Estimates, from a fitted model

Columns: ML-estimated C11 [gigapascals]; ML-estimated heat conductivity [W m⁻¹ K⁻¹]
YPt5, 287 29.0
IB2, 121 18.6
Sc0.776Ga0.024Co6.32S0.88, 221 16.1
Fe0.39Mn0.61, 175 12.5
DyOF, 248 5.1
Ti0.56V0.44, 150 12.5
Fe0.37Ni0.63, 240 124
Ge0.77Ti0.23O2, 307 7.0
La3B2Ni6, 161 8.2
Mn0.56Al0.44Ni3, 229 35.1
ZnS1.9Se0.1, 107 2.34
Li9Bi3As, 53 3.48
NaSrMgCdF7, 113 1.41
Ir0.46Fe0.54, 345 35.0
CsTaMoO6 [Fd-3m], 178 1.70
Se0.78K0.22, 24.5 0.87